Machine-learning estimates, not calculations

Within ML-r²SCAN+rVV10, Co2MnSn(100) (Fm-3m) on ZrCoBi(100) (F-43m) (remark: this method failed a lab check: work of separation) is found to have a work per unit area to separate the interface into two free surfaces of 3.5 J m-2.

Mo2GaC(0001) (P63/mmc) on MoO3(100) (Pnma) was studied in ML-r²SCAN+rVV10 (remark: this method failed a lab check: work of separation), where its work per unit area to separate the interface into two free surfaces equals 2.45 J m-2.

Within ML-r²SCAN+rVV10, the interface between Pd(001) and Zr-terminated aluminium diboride-type ZrB2(0001) (remark: this method has passed no lab check, and failed one on pairs that react) is found to have a reversible work per unit area to separate the interface into two free surfaces of 5.73 J m-2.

Fd-3m YIr2(110) on I-42d CuAlS2(110) was studied in ML-r²SCAN+rVV10 (remark: this method failed a lab check: work of separation), where its work per unit area to separate the interface into two free surfaces equals 2.1 J m-2.

YH2(111) (Fm-3m) on BaCO3(001) (Pnma) was studied in ML-r²SCAN+rVV10 (remark: this method failed a lab check: work of separation), where its work per unit area to separate the interface into two free surfaces equals 0.41 J m-2.

Sr(10-11) (P63/mmc) on PdCoO2(01-12) (R-3m) was studied in ML-r²SCAN+rVV10, where its work per unit area to separate the interface into two free surfaces equals 2.26 J m-2.

KH(100) (Fm-3m) on BiOCl(001) (P4/nmm) was studied in ML-r²SCAN+rVV10, where its work per unit area to separate the interface into two free surfaces equals 0.25 J m-2.

Imma BaAg2(011) on Pm-3m TmTl(111) was studied in ML-r²SCAN+rVV10, where its work per unit area to separate the interface into two free surfaces equals 1.36 J m-2.

Within ML-r²SCAN+rVV10, LiTl(100) (Pm-3m) on TaO2(100) (P42/mnm) is found to have a work per unit area to separate the interface into two free surfaces of 1.28 J m-2.

Within ML-r²SCAN+rVV10, ScSe(100) (Fm-3m) on V2C(111) (Pbcn) is found to have a work per unit area to separate the interface into two free surfaces of 2.56 J m-2.

Within ML-r²SCAN+rVV10, the interface between Li(110) and Re-terminated rhenium diboride-type ReB2(0001) (remark: this method has passed no lab check, and failed one on pairs that react) is found to have a reversible work per unit area to separate the interface into two free surfaces of 2.29 J m-2.

Within ML-r²SCAN+rVV10, P6222 NbGe2(0001) on P63/mmc TaS2(0001) is found to have a work per unit area to separate the interface into two free surfaces of 1.32 J m-2.